{"compound": "MnCaRbKBr₆", "space_group": "Pnma", "method": "ML-r2SCAN+U+rVV10 and PBEsol+U", "static εr": 7.2}
{"compound": "Ag₃Mg₃CaNaSe₄F₄", "space_group": "P1̄", "method": "ML-r²SCAN", "static εr": 16.9}
{"compound": "Zr₃Te₃SO₂", "space_group": "P222₁", "method": "ML-r²SCAN", "static εr": 22.6}
{"compound": "Zn₅Li₁₀Si₃Ge₂O₂₀", "space_group": "P2₁2₁2₁", "method": "ML-r²SCAN", "static εr": 6.8}
{"compound": "YAgNa₂Br₆", "space_group": "R3", "method": "ML-r2SCAN and r2SCAN+rVV10", "static εr": 7.0}
{"compound": "V2ZnAu2O4F14", "space_group": "P1", "method": "ML-r2SCAN and r2SCAN+rVV10", "static εr": 5.71}
{"compound": "6H-perovskite Ru₂CaBa₃O₉", "method": "ML-r2SCAN and HSE06", "static εr": 21.2}
{"compound": "MoCrBa₃O₆", "space_group": "P1̄", "method": "ML-PBEsol+U", "static εr": 17.4}
{"compound": "Cd2(SeO4)(OH)2", "space_group": "C2/c", "method": "ML-r²SCAN", "static εr": 7.4}
{"compound": "Ba2LuTaO6", "space_group": "P-3m1", "method": "ML-PBE0", "static εr": 37.3}
{"compound": "KBa2BiO5", "space_group": "Immm", "method": "ML-r2SCANh", "static εr": 18.1}
{"compound": "ZrHfMg₂O₆", "space_group": "R3", "method": "ML-HSE06+D3", "static εr": 17.0}